Output of a DFT surrogate (not first-principles results):

At the ML-r²SCAN level, monoclinic ZnH2Se2O8 (P21/c, No. 14) shows a hole eff. mass of 6 mₑ. At the ML-r²SCAN level, Be2(BO3)F (Pbca) shows a hole eff. mass of 4 mₑ.